# ML estimates

| Crystal | Space group | System | Method | Remark | Result |
|---|---|---|---|---|---|
| MnP5Si3(121) surface | P1, triclinic | from the bulk band edges | ML-r²SCAN+rVV10 | - | ionization potential (IP) 5.5 eV |
| ZnSTe (Te content 6.25%)/AlAsP (P content 75%) heterojunction grown on GaAs(001) | - | - | ML-HSE06 + SOC | this method failed a lab check | conduction band discontinuity ΔE_c (positive if higher in AlAs0.25P0.75) -0.2 eV |
| MnO8P2Sr(201) surface | C2/m, monoclinic | from the bulk band edges | ML-r²SCAN+U | - | ionization potential (IP) 8.0 eV |
| Hf2CrSiAl4 | P4/mmm | - | ML-DFT-PBEsol | - | ΔE_f -0.4 eV per atom |
| β-Ga2O3/β-Al1.25In0.5Ga0.25O3 heterojunction grown on β-Al0.5Ga1.5O3(−201) | - | - | an ML model of a dielectric-dependent hybrid + SOC | this method failed a lab check | conduction band discontinuity ΔE_c (positive if higher in β-Al1.25In0.5Ga0.25O3) 0.6 eV |
| Li3Ni2Pr3Sb4 | Cmcm, orthorhombic | - | ML-DFT (r2SCAN) | - | compression modulus 65 GPa |
| bilayer CuSe2I | - | - | ML-r²SCAN+rVV10 | this method failed a lab check | separation work 0.28 J m-2 |
| amorphous Sn0.62Si0.22In0.16O1.92 | - | - | ML-r²SCAN+rVV10 | a learned potential made the glass | ΔE_form -2.0 eV per atom |
| Co7Cr2 | P4/mbm, tetragonal | - | ML-r²SCAN, quasi-harmonic to first order | - | average linear CTE at 300 K (r2SCAN) 12 10⁻⁶/K |
| BiBr48Er7Na24 | P-1, triclinic | - | ML-hybrid DFT (HSE06) | 4f levels left out | predicted bandgap 4.8 eV |
| Cs2Li3Co5P5O20 | P-1 | Co migration by the vacancy mechanism, charge: 2, path: the easiest | ML-HSE06 on a learned potential's paths | - | migration barrier 1.2 eV |
| O6Rh2Ta | P321, trigonal | - | ML-DFT (r2SCAN) | - | Drude plasma energy ħΩ_p 0.9 eV |
| monoclinic Al2O3(100) contacted by cubic SrMg(100) | - | - | ML-r²SCAN+rVV10 with HSE06 band edges | this method failed a lab check | Schottky barrier height for electrons 1.2 eV |
| In5Sb3SiTe(03-1) surface | P1, triclinic | - | ML-r²SCAN+rVV10 | - | specific surface energy 0.6 J m-2 |
| BrClH2O2Sr2 | P3m1, trigonal | - | ML-DFT (r2SCAN) | without LO-TO splitting | ω_max(Γ) 3689 cm-1 |
| Cu2GdGe2Se6Y | P-1, triclinic | - | ML-DFT (r2SCAN) | - | ΔE_f -1.0 eV per atom |